Task: estimate the ML-r2SCAN+rVV10 result for amorphous Al41Si31Hf28 oxynitride with 50% N (remark: a learned potential made the glass).
Answer: formation energy -2.3 eV/atom

Q: What does ML-r²SCAN give for the (21-30) surface of KNaTiF6 [P63mc] (from the bulk band edges)?
A: The ionization energy is 9.5 eV.

Q: What does ML-r2SCAN on a learned potential's paths give for interstitial beryllium diffusion in BeO6P2 [I-42d] (ion charge: 2, path: the easiest)?
A: The migration barrier is 0.8 eV.

Q: What does ML-r²SCAN give for K2MgZnF6 [P4/mmm]?
A: The electron effective mass is 0.6 electron masses.